Output of a DFT surrogate for materials that may not exist:

* ScCu on an AlN(0001) substrate: ML-r2SCAN with HSE06 band edges (remark: this method failed a lab check) electron barrier 2.96 eV
* K3CaHAs2O8 (space group C2/m): ML-r²SCAN mean electron mass 0.51 electron masses
* In3Ga (space group I-4), (100) surface: ML-r²SCAN work function 4.06 eV
* Zn4GeSe6 (space group Cc): ML-r2SCAN+rVV10 hole mass 0.74 m_e
* Al(111)–tetragonal zirconia-type ZrO<sub>2</sub>(101) interface: ML-r2SCAN+rVV10 (remark: this method failed a lab check) work of separation 1.11 J/m²
* rhombohedral Ca2MoCoO6 (calcium molybdenum cobalt oxide) (space group R3, #146): ML-r2SCAN+U (remark: without LO-TO splitting) top optical phonon 793 cm⁻¹
* monoclinic HfSe<sub>3</sub>(001) deposited on cubic BN(110): ML-r2SCAN+rVV10 with HSE06 band edges valence offset (film less substrate) 2.01 eV
* orthorhombic Hg<sub>4</sub>Ag<sub>4</sub>Si<sub>2</sub>Se<sub>9</sub> (space group Pbam, No. 55): ML-r2SCAN+rVV10 hole mass 0.99 m_e
* orthorhombic CaSO<sub>4</sub> (space group Cmcm, No. 63), nitrogen dopant on an oxygen site (NO): ML-HSE06 (remark: further charges may be stable) transition level above valence band (0/-1) 3.08 eV
* glassy Ti<sub>0.57</sub>Si<sub>0.43</sub>O<sub>2</sub>: ML-r2SCAN with HSE06's shift (remark: a learned potential made the glass; this method failed a lab check) estimated Tauc gap 4.41 eV
* orthorhombic Zr<sub>2</sub>Au<sub>3</sub>Zn<sub>5</sub> intermetallic (space group Cmc2<sub>1</sub>, No. 36): ML-r²SCAN estimated band gap 0.00 eV
* AlAs/In<sub>x</sub>Al<sub>1−x</sub>As (x = 0.0625), (001) orientation, at the in-plane lattice constant of GaAs: ML-HSE06 with spin–orbit coupling (remark: this method failed a lab check) electron barrier from the first layer into the second 0.02 eV
* C8H14N2O5 (space group Cc), temperature: 300: ML-r²SCAN mean lattice thermal conductivity with one isotope of each element at 300 K by the Boltzmann equation in r2SCAN 1.31 W/(m K)
* BiTi/a-SiO<sub>2</sub>: ML-r²SCAN (remark: a learned potential made the glass; this method failed a lab check) effective work function 4.24 eV
* amorphous Si79Mg15Al6 oxide: an ML model of a learned potential density 2.30 g/cm³
* orthorhombic SrHfO<sub>3</sub> (space group Pnma, No. 62), fluorine dopant on an oxygen site (FO), Δμ at the growth limit of lowest defect ΔH<sub>f</sub>: ML-r2SCAN with HSE06 band edges (remark: further charges may be stable) formation energy with Fermi level in mid gap -1.15 eV